However they are worded, all statements below give machine-learned estimates of the named method's results, not calculations or measurements. Some random noise has been added.

Applied to Te on a host lattice site in the interfacial region of TiOs/Si(111) (remark: an idealized interface), ML-predicted r2SCAN gives the interfacial segregation energy (energy at the preferred interface site, taking the semiconductor interior as zero) as about -2.13 eV.
Entry for one F atom in an interstitial position where TiPt3 (relaxed from COD 1539263) meets Ge(001) (remark: an idealized interface): ML-predicted r2SCAN segregation energy (energy change on moving the dopant from inside the semiconductor to its most stable interface site) = about -0.2 eV.
For the VRh3 (relaxed from COD 1523066)/Si(111) interface with one Sn atom in place of a host Si atom (remark: an idealized interface), the dopant segregation energy (positive if the dopant prefers the semiconductor interior to every interface site) expected from ML-predicted r2SCAN is about -0.7 eV.
The short answer is that the ML-predicted r2SCAN solute segregation energy (energy with the dopant at its preferred interface site less that with it in the semiconductor) for C substituting for Si at the interface of Si(001) with an overlayer of Ta2AlC (MAX phase) (remark: an idealized interface) is about -1.2 eV.
Within the ML-predicted r2SCAN approximation, the interface segregation energy (referenced to the dopant inside the semiconductor, negative if the best interface site attracts it) for interstitial N at the Ge(110) face beneath a layer of Be (hcp) (remark: an idealized interface) takes the value about -3.56 eV.
If ML-predicted r2SCAN is used for C at a site normally held by Si at the interface between LuSi and SiGe(001) (remark: an idealized interface), the resulting bulk-to-interface transfer energy (dopant energy at the best interface site minus that in the semiconductor) is 0.09 eV.
Evaluating the bulk-to-interface transfer energy (dopant energy at the best interface site minus that in the semiconductor) for the amorphous Al2Mg2O5/Si(001) heterointerface hosting Sb occupying one Si site (remark: an idealized interface; a learned potential made the glass) with ML-predicted r2SCAN gives -0.6 eV.
